Formula, Method, Remark, Hole barrier from the first layer into the second [eV]
"Zn₀.₀₆₂₅Cd₀.₉₃₇₅Te/Al₀.₅Ga₀.₅As₀.₇₅Sb₀.₂₅ heterojunction, (110) orientation, at the in-plane lattice constant of InAs", ML-HSE06+SOC, this method failed a lab check, 0.0